Machine-learning estimates, not calculations

ErMg (111) on top of Ti (10-11)
functional: ML-predicted r2SCAN+rVV10
W_sep: 2.84 J/m2

film of Ni (111) on W2C (111)
functional: ML-predicted r2SCAN+rVV10
remark: this method has passed no lab check, and failed one on pairs that react
W_sep: 3.82 J/m2